Machine-learning estimates, not calculations

Task: estimate the ML-estimated r2SCAN+rVV10 result for a hexagonal Pr(0001)/hexagonal MoC(11-20) junction.
Answer: work of separation 3.32 J/m^2

Task: estimate the ML-estimated r2SCAN+rVV10 result for a tetragonal CsAuCl3(112)/cubic La2Hf2O7(110) junction.
Answer: work of separation 0.36 J/m^2

Q: What does ML-estimated r2SCAN+rVV10 give for a FeB-type ZrGe(110)/cubic Rb2Se(110) junction (remark: this method failed a lab check: work of separation)?
A: The work of separation is 1.07 J/m^2.

Task: estimate the ML-estimated r2SCAN+rVV10 result for a cubic Nb3Al2C(100)/tetragonal InBi(001) junction.
Answer: work of separation 1.75 J/m^2

Task: estimate the ML-estimated r2SCAN+rVV10 result for a fcc Cu(111)/tetragonal AuI(001) junction (remark: this method failed a lab check: work of separation).
Answer: work of separation 0.6 J/m^2

Task: estimate the ML-estimated r2SCAN+rVV10 result for P63/mmc ScTe(10-10) on P-3m1 Li2CeP2(0001) (remark: this method failed a lab check: work of separation).
Answer: work of separation 0.34 J/m^2

Task: estimate the ML-estimated r2SCAN+rVV10 result for a cubic Laves phase ScNi2(100)/tetragonal MoSi2(001) junction.
Answer: work of separation 3.85 J/m^2

Q: What does ML-estimated r2SCAN+rVV10 give for a MAX-phase Ti2GaN(0001)/Cu3Au-type VIr3(111) junction?
A: The work of separation is 5.8 J/m^2.